amorphous Ge16Si8Te44Se32 / an ML model of a learned potential / mass per unit volume 4.6 g/cm3
Si0.05Te0.89Se0.04S0.02 glass / an ML model of a learned potential / mass per unit volume 5.5 g/cm3
amorphous Sc61Ta21Si14Ti4 oxide / an ML model of a learned potential / mass per unit volume 4.7 g/cm3
amorphous As11Si9Se50Te30 / an ML model of a learned potential / mass per unit volume 4.4 g/cm3
Ge0.26Si0.3Te0.34Se0.1 glass / an ML model of a learned potential / mass per unit volume 4.4 g/cm3
Si0.07Sb0.15Se0.78 glass / an ML model of a learned potential / mass per unit volume 4.4 g/cm3
amorphous Se74Ti20Al6 oxide / an ML model of a learned potential / mass per unit volume 3.7 g/cm3
amorphous Si69Ta31 oxynitride with 7% N / an ML model of a learned potential / mass per unit volume 3.8 g/cm3
Si0.58Y0.35Sr0.07O1.755 glass / an ML model of a learned potential / mass per unit volume 3.5 g/cm3
Si0.25Te0.19Se0.56 glass / an ML model of a learned potential / mass per unit volume 3.6 g/cm3
Al0.06Ge0.44Te0.5 glass / an ML model of a learned potential / mass per unit volume 5.3 g/cm3
Ge0.23Si0.14As0.08Se0.55 glass / an ML model of a learned potential / mass per unit volume 4.0 g/cm3
Ge0.05Si0.17Se0.72S0.06 glass / an ML model of a learned potential / mass per unit volume 3.4 g/cm3
silicon tantalum aluminum oxynitride glass (Ta/(Si+Ta+Al) = 0.28, Al/(Si+Ta+Al) = 0.1, N/(N+O) = 0.36) / an ML model of a learned potential / mass per unit volume 4.3 g/cm3
amorphous Si42Y30Mg28 oxide / an ML model of a learned potential / mass per unit volume 3.5 g/cm3
amorphous Mg24O64Se12 / an ML model of a learned potential / mass per unit volume 3.4 g/cm3
Ga0.13Ge0.15Si0.32Se0.4 glass / an ML model of a learned potential / mass per unit volume 4.0 g/cm3
amorphous Ga8Si4Te47As41 / an ML model of a learned potential / mass per unit volume 5.1 g/cm3
Sb–Se glass (10 at.% Sb and 90 at.% Se) / an ML model of a learned potential / mass per unit volume 4.4 g/cm3
amorphous Mg54Al25Lu21 oxynitride with 23% N / an ML model of a learned potential / mass per unit volume 4.0 g/cm3
Y0.08As0.09Te0.64Se0.19 glass / an ML model of a learned potential / mass per unit volume 5.4 g/cm3
amorphous Ge46Ga13Se41 / an ML model of a learned potential / mass per unit volume 4.8 g/cm3
Si0.11As0.28Sb0.14Se0.27S0.2 glass / an ML model of a learned potential / mass per unit volume 3.8 g/cm3
Si0.62Y0.26Al0.12O1.81 glass / an ML model of a learned potential / mass per unit volume 3.1 g/cm3
tantalum silicon titanium oxynitride glass (Si/(Ta+Si+Ti) = 0.34, Ti/(Ta+Si+Ti) = 0.2, N/(N+O) = 0.28) / an ML model of a learned potential / mass per unit volume 5.3 g/cm3
Ge0.26As0.18Se0.04S0.52 glass / an ML model of a learned potential / mass per unit volume 3.1 g/cm3
silicon magnesium aluminum titanium oxynitride glass (Mg/(Si+Mg+Al+Ti) = 0.26, Al/(Si+Mg+Al+Ti) = 0.18, Ti/(Si+Mg+Al+Ti) = 0.07, N/(N+O) = 0.06) / an ML model of a learned potential / mass per unit volume 2.6 g/cm3
amorphous Y52Si30Sc18 oxide / an ML model of a learned potential / mass per unit volume 4.2 g/cm3
amorphous Ge26Ga8Si10S27Te29 / an ML model of a learned potential / mass per unit volume 4.1 g/cm3
amorphous Si62Sc38 oxide / an ML model of a learned potential / mass per unit volume 2.7 g/cm3
Si0.64La0.32Al0.04O1.82 glass / an ML model of a learned potential / mass per unit volume 3.7 g/cm3
amorphous As49Al45La6 oxide / an ML model of a learned potential / mass per unit volume 3.5 g/cm3